Within ML-r2SCAN, an AuBS2(010) slab [Cc, No. 9] is found to have a surface energy γ of 0.20 J m-2.

Within ML-r2SCAN, a MoTi2Ge(001) slab [P4/mmm, No. 123] is found to have a surface energy γ of 1.88 J m-2.

Within ML-r²SCAN+rVV10, TiN(001) on MoN(0001) (δ-MoN structure) (remark: this method failed a lab check) is found to have an interfacial work of separation of 2.59 J m-2.

ZrY2S5 [C2/c, No. 15] (at 300 kelvin) was studied in ML-r2SCAN, where its isotopically pure κ_ph equals 2.35 W/(m·K).